Machine-learning estimates, not calculations

We ran ML-DFT-HSE06 on Te replacing O neighboring As replacing O (Te_O–As_O) in o-HfO₂ (Pca2₁) and found that its binding energy for (As_O–Te_O) (q = +1) formed from As_O (q = +1) + Te_O (q = 0) (positive means attraction) is 1.4 eV.
When B on Al's site next to Li on Al's site in alpha-Al2O3 (R-3c) is calculated with ML-predicted DFT-HSE06 (remark: shallow levels aren't counted), the (1−/2−) thermodynamic transition level above the valence band edge is 2.01 eV.